compound, method, remark, result
In0.5Al0.1875Ga0.3125As/In0.3125Al0.6875As0.8125Sb0.1875 interface on a (001) InP substrate, ML-HSE06 + spin-orbit coupling, this method failed a lab check, ΔE_v (In0.5Al0.1875Ga0.3125As relative to In0.3125Al0.6875As0.8125Sb0.1875) -0.01 eV
In0.25Al0.75As/InP on In0.375Ga0.625As(001), ML-HSE06 + spin-orbit coupling, this method failed a lab check, ΔE_v (In0.25Al0.75As relative to InP) 0.05 eV
Si1−xGex (x = 0.375)/AlAs0.4375P0.4375Sb0.125 interface on a (001) Si0.25Ge0.75 substrate, ML-HSE06 + spin-orbit coupling, this method failed a lab check, ΔE_v (Si0.625Ge0.375 relative to AlAs0.4375P0.4375Sb0.125) 0.54 eV
In0.0625Ga0.9375As/Al0.0625Ga0.9375As0.75P0.25 on In0.5625Ga0.4375As0.3125P0.6875(001), ML-HSE06 + spin-orbit coupling, this method failed a lab check, ΔE_v (In0.0625Ga0.9375As relative to Al0.0625Ga0.9375As0.75P0.25) 0.06 eV
AlAs/In0.375Al0.4375Ga0.1875As0.4375Sb0.5625 interface on a (001) In0.375Al0.625As substrate, ML-HSE06 + spin-orbit coupling, this method failed a lab check, ΔE_v (AlAs relative to In0.375Al0.4375Ga0.1875As0.4375Sb0.5625) -0.95 eV
In0.25Ga0.75Sb/Hg0.375Zn0.625S on AlSb(110), ML-HSE06 + spin-orbit coupling, this method failed a lab check, ΔE_v (In0.25Ga0.75Sb relative to Hg0.375Zn0.625S) 1.17 eV
HgxZn1−xS (x = 0.625)/MgS interface on a (001) GaAs substrate, ML-HSE06 + spin-orbit coupling, this method failed a lab check, ΔE_v (Hg0.625Zn0.375S relative to MgS) 1.37 eV
InxGa1−xAs (x = 0.4375)/AlxGa1−xAs (x = 0.0625) interface on a (001) In0.125Al0.875As substrate, ML-HSE06 + spin-orbit coupling, this method failed a lab check, ΔE_v (In0.4375Ga0.5625As relative to Al0.0625Ga0.9375As) 0.11 eV
AlxGa1−xAs (x = 0.0625)/CdS interface on a (001) Hg0.25Mg0.75Se substrate, ML-HSE06 + spin-orbit coupling, this method failed a lab check, ΔE_v (Al0.0625Ga0.9375As relative to CdS) 1.45 eV
In0.3125Al0.6875As0.375Sb0.625/GaAs1−xSbx (x = 0.8125) interface on a (001) AlP substrate, ML-HSE06 + spin-orbit coupling, this method failed a lab check, ΔE_v (In0.3125Al0.6875As0.375Sb0.625 relative to GaAs0.1875Sb0.8125) -0.35 eV
InxGa1−xN (x = 0.25)/InxAl1−xN (x = 0.3125) interface on a (0001) GaN substrate, ML-HSE06 + spin-orbit coupling, this method failed a lab check, ΔE_v (In0.25Ga0.75N relative to In0.3125Al0.6875N) 0.29 eV
InxGa1−xAs (x = 0.9375)/In0.8125Ga0.1875As0.875Sb0.125 interface on a (001) InAs substrate, ML-HSE06 + spin-orbit coupling, this method failed a lab check, ΔE_v (In0.9375Ga0.0625As relative to In0.8125Ga0.1875As0.875Sb0.125) -0.13 eV
Al0.3125Ga0.6875P0.6875Sb0.3125/Al0.125Ga0.875As0.8125Sb0.1875 interface on a (001) GaP0.5Sb0.5 substrate, ML-HSE06 + spin-orbit coupling, this method failed a lab check, ΔE_v (Al0.3125Ga0.6875P0.6875Sb0.3125 relative to Al0.125Ga0.875As0.8125Sb0.1875) -0.08 eV
Al0.25Ga0.75As/In0.25Al0.75P on InP(001), ML-HSE06 + spin-orbit coupling, this method failed a lab check, ΔE_v (Al0.25Ga0.75As relative to In0.25Al0.75P) 0.60 eV
AlxGa1−xN (x = 0.6875)/InxGa1−xN (x = 0.1875) interface on a (0001) Al0.8125Ga0.1875N substrate, ML-HSE06 + spin-orbit coupling, this method failed a lab check, ΔE_v (Al0.6875Ga0.3125N relative to In0.1875Ga0.8125N) -0.87 eV
InxGa1−xAs (x = 0.25)/AlP1−xSbx (x = 0.1875) interface on a (001) In0.125Al0.875As substrate, ML-HSE06 + spin-orbit coupling, this method failed a lab check, ΔE_v (In0.25Ga0.75As relative to AlP0.8125Sb0.1875) 0.44 eV